Learned estimates of DFT results for materials that may not exist:

[ML-r2SCAN+rVV10] amorphous Hf43Zr33La24 oxide (remark: a learned potential made the glass): tensile modulus = 122 GPa
[ML-DFT-r2SCAN] hexagonal BeZrB (space group P-6m2), (11-22) surface: surface energy per unit area = 2.7 J m⁻²
[ML-DFT-r2SCAN] triclinic Ru4FeTa5 (space group P1), (1 0 0) surface: surface energy per unit area = 2.7 J m⁻²
[ML-r2SCAN+rVV10 with HSE06 band edges] Mo(111)/WSe2 monolayer (remark: this method failed a lab check): ΦBn = 0.7 eV
[ML-DFT-r2SCAN] cubic wolfram (space group Im-3m), Nb at infinite dilution: solution energy E_sol (elemental solute reference) = -0.3 eV
[ML-DFT-r2SCAN] melt-quenched amorphous Ga–O–N (44 at.% Ga, 35.8 at.% O and 20.1 at.% N) (remark: a learned potential made the glass): estimated electronic gap counting tail states = 2.3 eV
[ML-r2SCAN with HSE06 band edges] Mo8P5 on AlGaSb2(001) (remark: this method failed a lab check): ΦBn = 0.6 eV
[ML-DFT-r2SCAN] monoclinic W2TiO8 (space group C2/c): electronic contribution to the dielectric constant from r2SCAN = 5.1
[ML-DFT-r2SCAN] monoclinic Ir4Fe5Sc15 (space group C2/m): free-carrier plasma frequency = 1.5 eV
[ML-DFT-r2SCAN] monoclinic ULa2Sr3N6 (space group C2/m), (3 1 -1) surface: surface energy per unit area = 0.7 J m⁻²
[ML-DFT-r2SCAN] amorphous W83Fe9Pd8 (remark: a learned potential made the glass): density ρ = 16.6 g cm⁻³
[ML-RPBE] Fe2Pd5Cu (space group I4/mmm), (110) surface: adsorption energy of atomic hydrogen at the GGA-RPBE level = -0.3 eV
[ML-DFT-r2SCAN] Mg6Be (space group Cmcm): estimated band gap Eg = 0.0 eV
[ML-r2SCAN+rVV10] tetragonal Ni4CsGe3 (space group P4/mmm), (1 1 0) surface: surface energy per unit area = 0.9 J m⁻²
[ML-DFT-r2SCAN] BaCu3S3 (space group Pm-3n): free-carrier plasma frequency = 2.6 eV
[ML-DFT-r2SCAN] orthorhombic AlHoSr2Se5 (space group Cmc21): electronic contribution to the dielectric constant from r2SCAN = 5.6